Rough figures, taken from calculations and perturbed at random.

Based on approximate HSE06, the impurity energy on the In sublattice in the first atomic plane of InP, referenced to the principal interfacial site for the Ga-for-Al or Ga-for-In substitution at the heterointerface of In<sub>0.5</sub>Al<sub>0.5</sub>As on (001)-oriented InP (1.43×10¹⁴/cm²) is estimated at 0.03 eV.
This section concerns the Be-for-Al or Be-for-Ga substitution at the heterointerface of Al<sub>0.25</sub>Ga<sub>0.75</sub>N on (0001)-oriented GaN (2.85×10¹⁴/cm²), whose energy relative to the main interface site (Ga site, third atomic layer of GaN) in approximate r²SCAN is about -0.06 eV.
The approximate r²SCAN value of the energy for Si-site substitution in the Si<sub>0.25</sub>Ge<sub>0.75</sub> interior with respect to the main interfacial site for thallium replacing germanium or silicon at the interface between the Ge layer and the Si<sub>0.25</sub>Ge<sub>0.75</sub>(001) substrate (1.59×10¹⁴/cm²) (remark: the alloy is an ordered stand-in) is about 0.1 eV.
At the approximate HSE06 level, the relative energy for N-site substitution in the fourth GaN atomic layer (main interface site = 0) for the Al<sub>0.25</sub>Ga<sub>0.75</sub>N/GaN(0001) heterostructure with an interfacial N atom replaced by Bi (2.85×10¹⁴/cm²) is 0.0 eV.
Q: What is the approximate r²SCAN relative energy for Ga-site substitution in the fourth In<sub>0.5</sub>Ga<sub>0.5</sub>As atomic layer (main interface site = 0) for an interfacial Sc impurity occupying the Al, Ga or In site in the In<sub>0.5</sub>Al<sub>0.5</sub>As-on-In<sub>0.5</sub>Ga<sub>0.5</sub>As(001) heterostructure (1.44×10¹⁴/cm²)? A: -0.02 eV.
Based on approximate HSE06, the impurity energy on the In sublattice in the first atomic plane of In<sub>0.5</sub>Ga<sub>0.5</sub>P, referenced to the principal interfacial site for Si in place of Ga or In at the interface of In0.5Ga0.5P on GaAs(001) (1.56×10¹⁴ per cm²) is estimated at about 0.0 eV.
Applied to interstitial lithium at the interface of GaAs grown on (110)-oriented germanium (1.46×10¹⁴/cm²), approximate HSE06 gives the interstitial site energy in the bulk-like region of GaAs, referenced to the main interfacial site as about 0.1 eV.
